Predictions of a model fitted to DFT for possibly hypothetical materials (not calculations).

ML-r²SCAN predicts that Mg3Al6Si5Ni10 in I4/mmm has a Young modulus of 174 GPa. ML-r²SCAN gives Cs4BiSb3 in P-1 (at 300 K) a thermal-conductivity-weighted median phonon group velocity of 1.078 km/s. ML-r²SCAN gives Hf2ZrNiPt2Al3 in Amm2 a ratio of bulk to shear moduli (K/G) of 2.17. ML-r2SCAN with HSE06 band edges gives interstitial Se in CaZn7Se8 in F-43m (in the growth that favours it most) (remark: further charges may be stable) a defect formation energy ΔH_D,q (q = +1, E_F = E_V) of 1.12 eV. ML-r2SCAN+rVV10 gives CsRb4NaSb2 in P-6m2 a predicted lowest direct bandgap including spin-orbit interaction of 0.49 eV. ML-r²SCAN gives intermetallic LaSrAu2Zn2 in Pma2 a ratio of bulk to shear moduli (K/G) of 3.46. ML-r2SCAN+U gives Sb2VO6 in F-43m a modulus of the electron spin polarization P(E_F) of 66.0 %. ML-r²SCAN predicts that a neutral C vacancy in In3B3C in I-42d (C-rich) has a change in net magnetisation of 0.00 μB. ML-r2SCAN+U predicts that PrYMgTiO6 in Ibam (remark: 4f moments left out) has a magnetic moment of 0.000 μ_B/atom. ML-r²SCAN predicts that P4GeAs2Te in P-43m has a θ_D of 292 K. ML-r²SCAN predicts that intermetallic Ca2Ag4Al5 in Immm has an imaginary part of the interband dielectric function at 1.25 eV of 30.0. ML-r²SCAN gives KNb4AlMo4O20 in P1 a hole density-of-states effective mass of 7.1 m₀.